Estimated by a model fitted to DFT

* bcc W(100)/Ir4Si5(100) interface: ML-r2SCAN+rVV10 work of separation 4.76 J/m²
* Pm-3m SrMg(110) on P-3m1 CaMg2N2(10-11): ML-r2SCAN+rVV10 (remark: this method failed a lab check: work of separation) work of separation 0.79 J/m²
* Si3Ge(112) [diamond structure (110)]/Bi2Al4O9(010) interface: ML-r2SCAN+rVV10 work of separation 0.94 J/m²
* RhSi(111)/Tm2O2S(0001) interface: ML-r2SCAN+rVV10 (remark: this method failed a lab check: work of separation) work of separation 1.79 J/m²
* Ru(0001)/CdCN2(01-12) interface: ML-r2SCAN+rVV10 (remark: this method failed a lab check: work of separation) work of separation 1.32 J/m²
* BaTe3(100)/MgBr2(0001) interface: ML-r2SCAN+rVV10 work of separation 0.15 J/m²
* P63/mmc Ru(0001) on Fd-3m Bi2Ir2O7(100): ML-r2SCAN+rVV10 work of separation 1.96 J/m²
* ScPd3(111)/DyH2(111) interface: ML-r2SCAN+rVV10 work of separation 2.38 J/m²
* Ni2B(110)/RuAl(111) interface: ML-r2SCAN+rVV10 work of separation 5.76 J/m²
* MnBi(10-10)/SnF3(100) interface: ML-r2SCAN+rVV10 (remark: this method failed a lab check: work of separation) work of separation 0.74 J/m²
* Pnma YAlO3(100) on Pnma YF3(010): ML-r2SCAN+rVV10 work of separation 1.46 J/m²
* IrGe(001)/Dy2O2Te(101) interface: ML-r2SCAN+rVV10 (remark: this method failed a lab check: work of separation) work of separation 1.28 J/m²
* film of Al(111) on rock salt-type LiCl(110): ML-r2SCAN+rVV10 (remark: this method failed a lab check: a work of adhesion's change between two substrates) work of separation 0.28 J/m²
* TaIr3(111)/SrAg5(0001) interface: ML-r2SCAN+rVV10 work of separation 3.15 J/m²
* SrAgP(10-12)/MgF2(101) interface: ML-r2SCAN+rVV10 work of separation 0.77 J/m²
* Ca2Pt3O8(0001)/RbErO2(0001) interface: ML-r2SCAN+rVV10 work of separation 0.81 J/m²